README: all listed values are machine-learned estimates of what the stated method would give and should not be cited as calculations or measurements. Some random noise has been added.

Note on an interface holding 11.2 atoms/nm² of O between Au(111) and TiN(110) (rock salt structure) (remark: not checked against measurements): interfacial work of separation (both surfaces relaxed, impurity retained by the one that binds it more strongly) with ML-predicted r2SCAN is 0.0 J/m2.
The ML-predicted r2SCAN work of separation (relaxed, with the impurity staying on whichever surface gives the lower energy) for the Ru(0001)/baddeleyite-type HfO2(111) stack with 4.1 Cl atoms per square nanometre between the layers (remark: not checked against measurements) is about 0.2 J/m2.
Based on ML-predicted r2SCAN, the relaxed work of separation for the Cd(0001)/B-ended AlB2(0001) (aluminium diboride structure) junction incorporating S impurities at 1.1e15 cm⁻² (remark: not checked against measurements) is estimated at 0.2 J/m².
If you need the relaxed separation work (lower of the values for leaving the impurity on the film or on the substrate) for a film of Au(111) on CrB-type VB(101) with P at an areal density of 11.8 nm^-2 at the interface (remark: not checked against measurements), ML-predicted r2SCAN gives 0.8 J/m2.
If ML-predicted r2SCAN is used for Zn(0001) bonded to orthorhombic perovskite-type LaScO3(100) with 0.45 ML of B in between (remark: not checked against measurements), the resulting relaxed separation work is 0.6 J/m2.
Method: ML-predicted r2SCAN+rVV10; property: relaxed work of adhesion; structure: Ru(0001) on litharge-type PbO(001) with H at a coverage of 1/4 ML trapped beneath the film (remark: this method failed a lab check: a work of adhesion's change between two substrates); value: 0.9 J/m2.
In the case of the Sr(001)/ZrC(001) (rock salt structure) junction incorporating 7.7 O atoms per square nanometre (remark: this method has passed no lab check, and failed one on pairs that react), the work of separation (relaxed, with the impurity staying on whichever surface gives the lower energy) from ML-predicted r2SCAN+rVV10 is 0.3 J/m2.
With ML-predicted r2SCAN+rVV10, the relaxed work of separation for Ag(111) on ζ-Fe2N-type W2C(101) with an amount of N equivalent to 1/3 ML trapped beneath the film (remark: this method has passed no lab check, and failed one on pairs that react) is about 1.77 J/m².
The ML-predicted r2SCAN relaxed separation energy per unit area for Sr(111) bonded to N-ended Ta2N(-12-11) (ε-Fe2N structure) with 9.8 atoms of S per square nanometre in between (remark: not checked against measurements) is about 0.6 J/m².
In the ML-predicted r2SCAN description of the Sr(001)-on-Ti-ended Mn5Si3-type Ti5Si3(0001) interface carrying 5.6 atoms/nm² of O (remark: not checked against measurements), the work of separation (relaxed, with the impurity staying on whichever surface gives the lower energy) is 1.4 J/m2.
The ML-predicted r2SCAN+rVV10 data give the relaxed work of separation (cost per unit area of detaching the film, with the impurity on the more favourable face) for TiO2-ended cubic perovskite-type SrTiO3(001) covered first with an amount of Mn equivalent to 0.60 ML and then with Cu(111) (remark: this method failed a lab check: a work of adhesion's change between two substrates) as 2.5 J/m².
In the case of the Ru(0001)/rock salt-type TaN(001) boundary decorated with an amount of Cl equivalent to 1/2 ML (remark: this method has passed no lab check, and failed one on pairs that react), the work of separation after relaxation from ML-predicted r2SCAN+rVV10 is 0.9 J/m².
Property: relaxed work of separation; system: Au(111) deposited over 8.6 Cl atoms per square nanometre on rock salt-type KCl(001) (remark: not checked against measurements); ML-predicted r2SCAN value: about 0.2 J/m2.
Based on ML-predicted r2SCAN, the work of separation (relaxed separated slabs minus the joined interface, per unit area, with the impurity on its preferred side) for W(110) in contact with LaScO3(100) (orthorhombic perovskite structure) across an interface containing C at 12.0 atoms per nm² (remark: not checked against measurements) is estimated at about 0.8 J/m2.
Using ML-predicted r2SCAN+rVV10, we find that the relaxed film-substrate work of separation for Nb(110) on LaScO3(010) (orthorhombic perovskite structure) with 1.2e15 F atoms per square centimetre trapped beneath the film (remark: this method failed a lab check: a work of adhesion's change between two substrates) is 1.3 J/m².
ML-predicted r2SCAN+rVV10 work of separation (relaxed separated slabs minus the joined interface, per unit area, with the impurity on its preferred side) for Fe(110)/Pd-ended delafossite-type PdCoO2(0001) with Cl at 3/4 monolayer coverage between film and substrate (remark: this method has passed no lab check, and failed one on pairs that react): 2.45 J/m².
